Compound & Symmetry & Method & Remark & Result \\
\hline
Im-3m Nb(110) on I-42m Ag2ZnSnS4(001) & - & ML-r2SCAN+rVV10 with HSE06 band edges & this method failed a lab check & Φ$_{Bn}$ 0.46 eV \\
Rb$_{4}$WS$_{5}$(100) & P2$_{1}$/m, monoclinic & ML-r2SCAN+rVV10 & - & VBM depth below vacuum 3.82 eV \\
amorphous Si59Mo41 oxide & - & ML-r2SCAN+rVV10 & a learned potential made the glass & density 3.28 g/cm3 \\
IrWSe$_{5}$ & P2$_{1}$/m, monoclinic & ML-r2SCAN+rVV10 & - & shear modulus of elasticity 25.7 GPa \\